Machine-learning estimates, not calculations

ML-r2SCAN+rVV10 run on hexagonal Ti₂AlC(0001) on CrSi2-type tantalum digermanide (10-11) finished: work of separation = 3.99 J/m²
ML-r2SCAN+rVV10 run on hexagonal carbon(0001) on tetragonal lanthanum oxytelluride (103) (remark: this method failed a lab check: work of separation) finished: work of separation = 0.32 J/m²
ML-r2SCAN+rVV10 run on face-centered cubic lead(100) on 4H-CdBr₂(0001) [4H polytype] (remark: this method failed a lab check: work of separation) finished: work of separation = 0.28 J/m²
ML-r2SCAN+rVV10 run on cubic YZn(100) on tetragonal iron platinum (001) finished: work of separation = 3.79 J/m²
ML-r2SCAN+rVV10 run on ε-Ni₃N(0001) on body-centered cubic molybdenum(111) finished: work of separation = 4.63 J/m²
ML-r2SCAN+rVV10 run on tetragonal Mn₂Au(001) on orthorhombic Rb₂PtS₂(001) (remark: this method failed a lab check: work of separation) finished: work of separation = 0.4 J/m²
ML-r2SCAN+rVV10 run on tetragonal yttrium disilicide (103) on cubic aluminum phosphide (110) (remark: this method failed a lab check: work of separation) finished: work of separation = 0.95 J/m²
ML-r2SCAN+rVV10 run on 3C-Ag(100) on tetragonal thallium indium ditelluride (100) (remark: this method failed a lab check: work of separation) finished: work of separation = 0.74 J/m²